Properties predicted by machine learning for materials that may not exist (not first-principles results):

Compound; Symmetry; Method; ħω_p [eV]
tetragonal Au2Pt4AlSc; P-42m, no. 111; ML-DFT-r2SCAN; 4.6
monoclinic Ga13SrSb; Cm, no. 8; ML-DFT-r2SCAN; 4.3
monoclinic Ni2Cr2Ba6As3Se8S; P21/c, no. 14; ML-r2SCAN+rVV10; 1.1
tetragonal SnZr4Si; P4/mcc, no. 124; ML-DFT-r2SCAN; 3.1
tetragonal Zn2Pt3Ta; P4/mmm, no. 123; ML-DFT-r2SCAN; 5.9
hexagonal ZnPdNd; P-62m, no. 189; ML-DFT-r2SCAN; 3.6
monoclinic Ag2Cu2SrF9; C2/m, no. 12; ML-DFT-r2SCAN; 0.8
orthorhombic Cu10Ga5Al5La4; Amm2, no. 38; ML-DFT-r2SCAN; 2.9